Properties predicted by machine learning for known or invented materials:

According to ML-r2SCAN with hybrid band edges, amorphous Ge0.6Hf0.4O1.4 on monolayer WSe2 (remark: a learned potential made the glass; this method failed a lab check) has a conduction band offset Ec(Ge0.6Hf0.4O1.4) − Ec(WSe2) of 0.71 eV.
According to ML-r2SCAN with hybrid band edges, amorphous Sc0.8Al0.2O1.29N0.14 on In2AsP (remark: a learned potential made the glass; this method failed a lab check) has a conduction band offset Ec(Sc0.8Al0.2O1.29N0.14) − Ec(In2AsP) of 2.90 eV.
According to ML-r2SCAN with hybrid band edges, a-Ge0.8Ga0.2O1.9/Si (remark: a learned potential made the glass; this method failed a lab check) has a conduction band offset Ec(Ge0.8Ga0.2O1.9) − Ec(Si) of 0.36 eV.
According to ML-r2SCAN with hybrid band edges, a-Y0.7N0.3O1.5/InP (remark: a learned potential made the glass; this method failed a lab check) has a conduction band offset Ec(Y0.7N0.3O1.5) − Ec(InP) of 2.17 eV.